Estimates, from a fitted model

# ML-estimated lattice part of the thermal conductivity [W/(m K)]; ML-estimated average volume per atom [Å³]; ML-estimated thermal conductivity [W/mK]; ML-estimated highest zone-center phonon frequency [cm⁻¹]
HoTe0.01S0.99 is 29 20.4 29 281
Mn3Pr2Fe9As7 is 3.3 14.90 4.1 314
MgSn(CoSb)2 is 2.4 19.25 14 284
Ca5In2As6 is 1.5 25.2 1.5 263
AlFeRu2 is 12 13.31 25 311